Machine-learning estimates, not calculations

Formula; Theory; Ideal work of separation (W_sep) [J m-2]
ScRh3(100) deposited on Ti2O(0001); surrogate r²SCAN+rVV10; 6.41
V3Sb(100) deposited on TiSi(210); surrogate r²SCAN+rVV10; 3.65